Calculated results with some random noise added

## θ-Al2O3 (C2/m), Hf on Al's site next to Mg on Al's site
approximate hybrid DFT (HSE06) results
E_bind (neutral defects, energy released on pairing): 5.39 eV

## HfZrO₄ (Pc), (C(O) + C(O)) complex, chemically ordered alloy
approximate hybrid DFT (HSE06) results
remark: a level of C_O–C_O may be missing
E_bind (C(O)⁻² + C(O)⁺² → (C(O)–C(O))⁰, energy released on pairing): 5.19 eV

## diamond cubic Si (Fd-3m), C on Si's site next to interstitial Cl
approximate hybrid DFT (HSE06) results
E_bind (Fermi energy at the valence band edge, energy released on pairing): 0.82 eV

## AlN, Ruᵢ migration, charge state +2
approximate DFT (r2SCAN) results
E_mig within the (0 0 1) plane: 3.25 eV

## α-SnO (P4/nmm), (Ga(Sn) + Ga(Sn)) complex
approximate hybrid DFT (HSE06) results
E_bind (Ga(Sn)⁺¹ + Ga(Sn)⁺¹ → (Ga(Sn)–Ga(Sn))⁺², energy released on pairing): 0.86 eV

## MgO, Crᵢ migration, charge state +1, unpaired electrons: 5
approximate DFT (r2SCAN) results
migration barrier for 3D diffusion: 0.2 eV

## zinc-blende CdTe (F-43m), Cl on Te's site next to In on Cd's site
approximate hybrid DFT (HSE06) results
E_CBM - E(+2/0): -0.13 eV

## cubic Sc2O3 (Ia-3), Zr on Sc's site next to Zr on Sc's site
approximate hybrid DFT (HSE06) results
E(0/-1) - E_VBM: 5.71 eV

## ZnTe, Vac(Zn)-mediated Ga(Zn) diffusion, charge state -1
approximate hybrid DFT (HSE06) results
migration barrier for 3D diffusion: 1.4 eV

## wurtzite GaN (P63mc), As on N's site next to Mg on Ga's site
approximate hybrid DFT (HSE06) results
remark: As_N–Mg_Ga can rearrange into a lower defect
E_bind (As(N)⁰ + Mg(Ga)⁻¹ → (As(N)–Mg(Ga))⁻¹, energy released on pairing): -0.63 eV

## monoclinic Ga₂O₃, (Vac(Ga) + F(O)) complex
approximate hybrid DFT (HSE06) results
E_CBM - E(-1/-2): 2.31 eV

## baddeleyite (ZrO₂), (Fᵢ + Mg(Zr)) complex
approximate hybrid DFT (HSE06) results
remark: Mg_Zr–F_i(-1) can rearrange into a lower defect; Mg_Zr–F_i can rearrange into a lower defect; the host may rearrange around F_i(0); F_i can rearrange into a lower defect
E_bind (neutral defects, energy released on pairing): 0.31 eV